# Properties predicted by machine learning for materials that may not exist (not simulated directly)

When LiCu2SnTeSe3 in #156 is calculated with ML-DFT-HSE06, the formation energy from the elements is -0.48 eV/atom.